| crystal | symmetry | system | method | remark | result |
|---|---|---|---|---|---|
| HfSiS–monolayer MoSSe (Se side down) interface | - | - | ML-r²SCAN+rVV10 with HSE06 band edges | this method failed a lab check | electron injection barrier 1.17 eV |
| Nb-doped Al at 900 K | - | - | ML-r²SCAN | - | grain-boundary segregation free energy ΔG_seg -0.36 eV |
| Ba₃Si₆O₉N₄ | No. 143 | - | ML-r²SCAN | - | bulk modulus 95 GPa |
| C34H22N2S6 | P-1 | - | ML-r²SCAN+rVV10 | - | formation energy 0.09 eV/atom |
| P-3m1 PtS2(0001) on P63/mmc Ti(0001), fit 2 | - | - | ML-r²SCAN+rVV10 | this method failed a lab check | separation work 3.22 J m⁻² |
| interface of Al₀.₁₂₅In₀.₈₇₅As with AlSb₀.₂₅As₀.₇₅ (substrate: InP(001)) | - | - | ML-HSE06 with spin–orbit coupling | this method failed a lab check | valence band offset ΔE_v (positive if lower in AlAs₀.₇₅Sb₀.₂₅) 0.19 eV |
| C15 NdPt₂(110)/cubic indium oxide (110) interface | - | - | ML-r²SCAN+rVV10 with HSE06 band edges | this method failed a lab check; 4f levels left out | electron injection barrier -0.36 eV |
| amorphous Al38Y36Nb26 oxynitride with 20% N | - | - | ML-r²SCAN with HSE06's shift | a learned potential made the glass; this method failed a lab check | predicted Tauc band gap 3.79 eV |
| Ba2Te3O8 | C2/c | - | ML-r²SCAN+rVV10 | - | formation energy -1.93 eV/atom |
| glassy 49.3Nb₂O₅·23.9SrO·20.9GeO₂·6ZrO₂ | - | - | ML-r²SCAN+rVV10 | a learned potential made the glass | mass density 4.44 g/cm3 |
| CuInO2 | R-3m | Cl on O's site | ML-HSE | further charges may be stable | transition level ε(1+/0) measured from the VBM 1.58 eV |
| interface of GaSb₀.₂₅As₀.₇₅ with Al₀.₃₁₂₅Ga₀.₆₈₇₅P₀.₁₂₅Sb₀.₈₇₅ (substrate: In₀.₀₆₂₅Ga₀.₉₃₇₅P(001)) | - | - | ML-HSE06 with spin–orbit coupling | this method failed a lab check | valence band offset ΔE_v (positive if lower in Al₀.₃₁₂₅Ga₀.₆₈₇₅P₀.₁₂₅Sb₀.₈₇₅) -0.50 eV |